# ML estimates for materials that may not exist (not first-principles results)

compound & method & remark & CBO (second layer − the first layer) [eV] \\
\hline
In$_{0.6875}$Al$_{0.3125}$As$_{0.4375}$P$_{0.5625}$/ZnMgS (Zn content 87.5%) interface grown on GaP(110) & ML-HSE06+SOC & this method failed a lab check & 0.6 \\
gallium antimonide/Al$_{0.125}$Ga$_{0.875}$As$_{0.3125}$Sb$_{0.6875}$ interface grown on GaSb(001) & ML-HSE06+SOC & this method failed a lab check & -0.2 \\